# Properties predicted by machine learning for real and hypothetical materials (not first-principles results)

[ML-r²SCAN] Cs5SiO4(OH) [No. 12]: conduction-band effective mass = 0.47 m_e
[ML-r²SCAN+rVV10] PdThCl5 [R-3m]: conduction-band effective mass = 4.5 m_e
[ML-r²SCAN] BeNH [No. 164]: conduction-band effective mass = 0.52 m_e
[ML-r²SCAN+U] Co2Ru2O7 [No. 8]: conduction-band effective mass = 2.59 m_e
[ML-r²SCAN] Be3Zr2O7 [No. 113]: conduction-band effective mass = 1.33 m_e
[ML-r²SCAN] TlAg2SbS3 [P4/mnc]: conduction-band effective mass = 0.45 m_e
[ML-r²SCAN+rVV10] Cd(MnF2)(SbF4)2 [No. 14]: conduction-band effective mass = 1.23 m_e
[ML-r²SCAN] MgBe7Si8P16 [C2221]: conduction-band effective mass = 0.42 m_e
[ML-r²SCAN+rVV10] PrAsTe [Pnma]: conduction-band effective mass = 0.229 m_e
[ML-r²SCAN+rVV10] C8H12TiBr2O4S [No. 26]: conduction-band effective mass = 18.9 m_e
[ML-r²SCAN+U+rVV10] Ti2I3Cl3 [Pm]: conduction-band effective mass = 8.5 m_e
[ML-r²SCAN, without spin-orbit coupling, over all directions] BaSn2O5 [C2/c]: conduction-band effective mass = 0.30 m_e
[ML-r²SCAN+rVV10] Re2O5(SeO4)2 [No. 32]: conduction-band effective mass = 8.0 m_e
[ML-r²SCAN] Hf7TiO16 [No. 111]: conduction-band effective mass = 7.7 m_e
[ML-r²SCAN] La3InSe6 [No. 146]: conduction-band effective mass = 0.70 m_e
[ML-r²SCAN+rVV10] Cr2Cu2P4CS14 [No. 2]: conduction-band effective mass = 6.4 m_e
[ML-r²SCAN] AgMn2RuF8 [No. 10]: conduction-band effective mass = 9.3 m_e
[ML-r²SCAN+U] Mg2W2TiO8 [No. 15]: conduction-band effective mass = 6.6 m_e
[ML-r²SCAN] BaTaRuN2O10 [No. 149]: conduction-band effective mass = 11.9 m_e
[ML-r²SCAN+rVV10] C21H14KFO2 [P-1]: conduction-band effective mass = 7.3 m_e
[ML-r²SCAN] LaCuSiSeTe2 [No. 63]: conduction-band effective mass = 0.49 m_e
[ML-r²SCAN+U] Ni2CrMo3(PO4)6 [No. 1]: conduction-band effective mass = 20.8 m_e
[ML-r²SCAN] Zn4V2O9 [No. 4]: conduction-band effective mass = 5.2 m_e
[ML-r²SCAN] CaB2TeO6 [No. 14]: conduction-band effective mass = 2.00 m_e
[ML-r²SCAN] RbSc2F7 [Cmmm]: conduction-band effective mass = 2.55 m_e
[ML-r²SCAN+rVV10] TlLi3TiTe4 [No. 215]: conduction-band effective mass = 2.13 m_e
[ML-r²SCAN] LiNd2HO3 [No. 71]: conduction-band effective mass = 0.63 m_e
[ML-r²SCAN+U] SrNiCl2F15 [No. 35]: conduction-band effective mass = 15.9 m_e
[ML-r²SCAN+rVV10] B13H32C13O13F2 [No. 5]: conduction-band effective mass = 6.5 m_e
[ML-r²SCAN+U] SrCo3V2O8(OH)2 [No. 166]: conduction-band effective mass = 10.8 m_e
[ML-r²SCAN+rVV10] Rb4ZnAuP2 [C2/m]: conduction-band effective mass = 0.55 m_e
[ML-r²SCAN+rVV10] H25C20Se5NO10 [Pna21]: conduction-band effective mass = 9.3 m_e